# Properties predicted by machine learning for real and hypothetical materials (not simulated directly)

With ML-r2SCAN+rVV10, we obtain for orthorhombic CsCeCuTe₃ (Cmcm) an estimated band-gap energy of 0.55 eV.

With ML-r2SCAN+rVV10, we obtain for trigonal LiRhS₂ (P-3m1) an estimated band-gap energy of 1.12 eV.

With ML-r2SCAN+U, we obtain for monoclinic Ba₂PaPuO₆ (P2₁/c) an estimated band-gap energy of 1.55 eV.

Calculations on orthorhombic Sc₃Pd₃Ga₂Sn (Amm2) with ML-DFT (r2SCAN) yield an estimated band-gap energy of 0.00 eV.